ML-DD-r2SCANH with spin-orbit coupling predicts that SrLa2Sc2O7 (space group I4/mmm) has an estimated E_g of 5.86 eV.